Values estimated by a neural network for known or invented materials (not calculations)

[ML-r2SCAN+U and HSE06] Sr6MnEr(FeO3)6 [P-1]: clamped-ion dielectric permittivity ε(∞) = 4.81
[ML-r2SCAN and r2SCAN+rVV10] Tl₂Re₃Cl₁₈ [#1]: clamped-ion dielectric permittivity ε(∞) = 4.21
[ML-DFT-HSE06] Ba₃Mg₈Cd₂Te₅Se₂₀ [#2]: clamped-ion dielectric permittivity ε(∞) = 7.53
[ML-r2SCAN+U and HSE06] LiV₂O₂F [#164]: clamped-ion dielectric permittivity ε(∞) = 4.21
[ML-r2SCAN+U and HSE06] BaNiB2O5 [P1]: clamped-ion dielectric permittivity ε(∞) = 2.95
[ML-DFT-HSE06] SbAsSeS₂ [#62]: clamped-ion dielectric permittivity ε(∞) = 11.8
[ML-DFT-r2SCAN] MgZnSiSnN₄ [#14]: clamped-ion dielectric permittivity ε(∞) = 5.17
[ML-DFT-HSE06] LiInGe₇As₆O₃₁ [#3]: clamped-ion dielectric permittivity ε(∞) = 3.51